Machine-learning estimates, not calculations

| Crystal | Space group | Case | Theory | Result |
|---|---|---|---|---|
| Ge | - | 0 state of the Co_Ge–V_Ge complex, diamond-cubic | surrogate r2SCAN | migration enthalpy 0.89 eV |
| zinc-blende GaP | - | Te_P–V_P pair [-2] | ML-predicted r2SCAN | migration barrier 3.34 eV |
| SiO2 | - | +3 state of P_int, α-quartz | ML-predicted r2SCAN | kinetic barrier to long-range diffusion 1.16 eV |
| SiC | P63mc | Zr hopping via vacancies, 4H, on C's site, paired with a vacancy of C, charge 0 | estimated r2SCAN | migration barrier 5.8 eV |
| C | Fd-3m | Cu_i carrying total charge +2, diamond-cubic | ML-r2SCAN | rate-limiting migration barrier 1.57 eV |
| Si | Fd-3m | Cr interstitial carrying total charge +2, diamond-cubic | estimated HSE06 | migration barrier 0.79 eV |
| InP (indium phosphide) | #216 | migration of the vanadium interstitial, zinc-blende, q=+2 | ML-predicted r2SCAN meta-GGA | migration barrier 1.34 eV |
| β-Ga2O3 | - | interstitial Pd carrying total charge +2 | estimated r2SCAN | long-range migration barrier 0.89 eV |
| HfO2 | P21/c | Cr migration by the interstitial mechanism, monoclinic, charge +2 | estimated r2SCAN | migration barrier 2.89 eV |
| zinc-blende GaSb | - | +2 state of the Co interstitial | ML-HSE06 | migration barrier 0.53 eV |
| wurtzite BeO | - | La atom at an interstitial site with charge +3 | estimated r2SCAN | kinetic barrier to long-range diffusion 3.1 eV |
| GaAs | F-43m | interstitial Hf diffusion, zinc-blende, charge +1 | ML-r2SCAN | migration barrier 2.01 eV |
| BN | F-43m | Ca migration by the interstitial mechanism, zinc-blende, charge +2 | surrogate r2SCAN | rate-limiting migration barrier 2.04 eV |
| Y3Al5O12 | Ia-3d | Ge atom at an interstitial site [+4], garnet | ML-predicted r2SCAN | migration barrier 1.4 eV |
| zinc-blende ZnS | - | +3 state of interstitial W | ML-estimated r2SCAN | diffusion barrier 1.37 eV |
| BAs | - | O in interstitial configuration in charge state -2, zinc-blende | ML-estimated HSE06 | long-range migration barrier 1.86 eV |